Estimated by a model fitted to DFT

- 4H-SiC (P63mc), nearest-neighbor pair of a C interstitial and Sb substituting for Si: estimated HSE06 (remark: shallow levels aren't counted) +3/+2 level, VBM-referenced 0.37 eV
- monoclinic HfO2 (P21/c), nearest-neighbor pair of Si at an O site and a Si_Hf substitution: ML-HSE06 (remark: shallow levels aren't counted) thermodynamic charge transition level (+4/+2) from the valence band 2.65 eV